Output of a DFT surrogate for known or invented materials (not simulated directly)

| Crystal | Space group | System | Functional | Valence band maximum below the vacuum level [eV] |
|---|---|---|---|---|
| AgSrVO₄ | Pnma | (1 1 0) surface plane, from the bulk band edges | ML-DFT (r2SCAN) | 6.36 |
| BaPbTi₂O₆ | P6₃mc | (10-10) surface plane, from the bulk band edges | ML-hybrid DFT (HSE06) | 5.62 |
| CuNi₂O₃ | C2/m | (2 0 -1) surface plane, from the bulk band edges | ML-DFT (r2SCAN) | 4.46 |
| Cs₂Ba(SeO₃)₂ | R-3m | (01-12) surface plane, from the bulk band edges | ML-hybrid DFT (HSE06) | 6.05 |